{"formula": "triclinic Ge10H22Cl2N2O4", "sg": "P-1, No. 2", "xc": "ML-r2SCAN+rVV10", "n-type DOS effective mass [m_0]": 2.00}
{"formula": "triclinic BaCu2P4S14", "sg": "P-1, No. 2", "xc": "ML-r²SCAN", "n-type DOS effective mass [m_0]": 5.6}
{"formula": "UZn6TeI6Cl9", "sg": "P1", "xc": "ML-r2SCAN+rVV10", "n-type DOS effective mass [m_0]": 10.3}
{"formula": "triclinic AgGaLaBa2F12", "sg": "P-1, No. 2", "xc": "ML-r²SCAN", "n-type DOS effective mass [m_0]": 12.8}
{"formula": "hexagonal LuAgO2", "sg": "P63/mmc, No. 194", "xc": "ML-r²SCAN", "n-type DOS effective mass [m_0]": 0.63}
{"formula": "MnV2Br6", "sg": "C2/m", "xc": "ML-r2SCAN+U+rVV10", "n-type DOS effective mass [m_0]": 4.5}
{"formula": "monoclinic C19H15N3OS", "sg": "P21, No. 4", "xc": "ML-r2SCAN+rVV10", "n-type DOS effective mass [m_0]": 6.9}
{"formula": "monoclinic MgSiB2O6", "sg": "C2/c, No. 15", "xc": "ML-r²SCAN", "n-type DOS effective mass [m_0]": 0.62}
{"formula": "cubic CeMgF3", "sg": "Pm-3m, No. 221", "xc": "ML-r²SCAN", "n-type DOS effective mass [m_0]": 7.4}
{"formula": "triclinic Tl2MgSeS3", "sg": "P1, No. 1", "xc": "ML-r2SCAN+rVV10", "n-type DOS effective mass [m_0]": 0.235}
{"formula": "LiC2O2", "sg": "C2/m", "xc": "ML-r²SCAN", "n-type DOS effective mass [m_0]": 5.4}
{"formula": "tetragonal K3O3C", "sg": "I4cm, No. 108", "xc": "ML-r²SCAN", "n-type DOS effective mass [m_0]": 3.3}
{"formula": "trigonal AlFeLi2O4", "sg": "P-3m1, No. 164", "xc": "ML-r2SCAN+U", "n-type DOS effective mass [m_0]": 12.0}
{"formula": "SrNb2O6", "sg": "Pbcn", "xc": "ML-r²SCAN", "n-type DOS effective mass [m_0]": 8.6}
{"formula": "rhombohedral BiSb3Te6", "sg": "R3m, No. 160", "xc": "ML-HSE06 with spin–orbit coupling", "n-type DOS effective mass [m_0]": 0.248}
{"formula": "rhombohedral MoTl3F6", "sg": "R-3, No. 148", "xc": "ML-r2SCAN+U", "n-type DOS effective mass [m_0]": 0.59}
{"formula": "triclinic Mg5Li4O10", "sg": "P-1, No. 2", "xc": "ML-r2SCAN+U", "n-type DOS effective mass [m_0]": 3.5}
{"formula": "monoclinic Hf2Li6O7", "sg": "C2/c, No. 15", "xc": "ML-r²SCAN", "n-type DOS effective mass [m_0]": 1.10}
{"formula": "monoclinic MoSr3NaO6", "sg": "C2/c, No. 15", "xc": "ML-r2SCAN+U", "n-type DOS effective mass [m_0]": 2.9}
{"formula": "orthorhombic ordered TlI0.8Cl0.2", "sg": "Immm, No. 71", "xc": "ML-r2SCAN+rVV10", "n-type DOS effective mass [m_0]": 0.54}
{"formula": "monoclinic ordered Mg0.8Cd0.2S", "sg": "C2/m, No. 12", "xc": "ML-r2SCAN+rVV10", "n-type DOS effective mass [m_0]": 0.56}
{"formula": "monoclinic SnCrKSe4", "sg": "Pm, No. 6", "xc": "ML-r2SCAN+rVV10", "n-type DOS effective mass [m_0]": 0.82}
{"formula": "K6BaSn5I6F12", "sg": "Pc", "xc": "ML-r2SCAN+rVV10", "n-type DOS effective mass [m_0]": 1.41}
{"formula": "monoclinic N12H10O4PbS2", "sg": "C2/c, No. 15", "xc": "ML-r2SCAN+rVV10", "n-type DOS effective mass [m_0]": 4.1}
{"formula": "N24H14F4", "sg": "P-1", "xc": "ML-r2SCAN+rVV10", "n-type DOS effective mass [m_0]": 9.8}
{"formula": "lithiotantite (Ta3LiO8)", "xc": "ML-r²SCAN", "n-type DOS effective mass [m_0]": 3.7}
{"formula": "monoclinic SnPuNaS3", "sg": "P21/m, No. 11", "xc": "ML-r2SCAN+rVV10", "n-type DOS effective mass [m_0]": 9.1}
{"formula": "rhombohedral KBrO3", "sg": "R3m, No. 160", "xc": "ML-r²SCAN", "n-type DOS effective mass [m_0]": 1.42}
{"formula": "orthorhombic Y3BaF11", "sg": "Pmma, No. 51", "xc": "ML-r²SCAN", "n-type DOS effective mass [m_0]": 1.08}
{"formula": "La2SbO5F", "sg": "P21/c", "xc": "ML-r²SCAN", "n-type DOS effective mass [m_0]": 0.74}
{"formula": "rhombohedral In7Hf2Ca7I24Br10", "sg": "R-3, No. 148", "xc": "ML-r2SCAN+rVV10", "n-type DOS effective mass [m_0]": 4.1}
{"formula": "rhombohedral MgGeB2O6", "sg": "R-3, No. 148", "xc": "ML-r²SCAN", "n-type DOS effective mass [m_0]": 1.69}